Surrogate-model predictions

Calculations on P42/mnm ruthenium dioxide (110) grown on Fm-3m thorium mononitride (100) with surrogate r2SCAN+rVV10 yield a work of separation (WoS) of 4.51 J/m². With surrogate r2SCAN+rVV10, we obtain for P-6m2 molybdenum phosphide (10-11) grown on R-3m calcium cyanamide (01-12) (remark: this method failed a lab check: work of separation) a work of separation (WoS) of 0.95 J/m².